None of the values below was calculated or measured; each is a machine-learned estimate of what the named method would yield. Some random noise has been added.

At the ML-r2SCAN level, the minimum segregation energy (interface minus semiconductor interior, at the most favourable site) for one Cr atom in an interstitial position where Mg meets SiGe(110) (remark: an idealized interface) is -0.9 eV.
In the case of the S_i defect at the interface of SiGe(001) with an overlayer of YCu2 (remark: an idealized interface), the segregation energy (dopant energy at the best interface site minus that inside the semiconductor) from ML-r2SCAN is -5.2 eV.
Using ML-HSE06, we find that the complex binding energy (sum of the two neutral formation energies minus that of the neutral pair) for Se at a site normally held by Si paired with an extra Zn atom between lattice sites at nearest-neighbour distance in SiGe (F-43m) is 1.3 eV.
This section concerns P substituting for O directly beside Sc at a site normally held by Sn in litharge-type SnO, whose neutral complex binding energy in ML-HSE06 is -0.22 eV.
Turning to one Fe atom in an interstitial position trapped by a dopant-vacancy complex of composition Bi4V in germanium (remark: all defects neutral), the ML-HSE06 stepwise interstitial binding energy amounts to 1.0 eV.
Here the relaxed work of separation (cost per unit area of detaching the film, with the impurity on the more favourable face) for Ir(001) in contact with LiF(110) (rock salt structure) across an interface containing 3.0e14 O atoms per square centimetre (remark: not checked against measurements) is given by ML-r2SCAN as 0.28 J/m².
We report the ML-HSE06 sequential binding energy (energy with which the preformed neutral cluster holds one further neutral interstitial) for the vacancy-centred Sb2V cluster in silicon with an interstitial Hf atom attached as 2.4 eV.
Our ML-HSE06 estimate of the pair stabilization energy (energy saved by combining two neutral defects into a neutral complex) for H at an interstitial site immediately neighbouring one C atom in place of a host B atom in cubic BN is 1.99 eV.
The ML-r2SCAN value of the relaxed work of separation (impurity left on the energetically preferred surface) for an overlayer of Ir(111) on BaO-ended cubic perovskite-type BaSnO3(001) with 2.0 atoms/nm² of C at the buried interface (remark: not checked against measurements) is 1.10 J/m².
ML-r2SCAN segregation energy (energy change on moving the dopant from inside the semiconductor to its most stable interface site) for a substitutional Sb atom located at the Si(001)/amorphous Zr0.7La0.3O1.85 boundary (remark: an idealized interface; a learned potential made the glass): -0.10 eV.
The table lists the ML-r2SCAN best-site segregation energy (interface minus semiconductor interior) for an extra Cu atom between lattice sites in the interfacial region of Mg/Si(110) (remark: an idealized interface) as -1.1 eV.
With ML-r2SCAN, the bulk-to-interface segregation energy for one N atom in place of a host Ge atom at the interface of Ge(001) with an overlayer of ZrGe (remark: an idealized interface) is about -3.34 eV.
Evaluating the work of separation (relaxed, with the impurity staying on whichever surface gives the lower energy) for the Rh(001)/Ga2O3(11-20) (corundum structure) boundary decorated with 1.4e15 atoms/cm² of O (remark: this method failed a lab check: a work of adhesion's change between two substrates) with ML-r2SCAN+rVV10 gives about 0.36 J/m2.
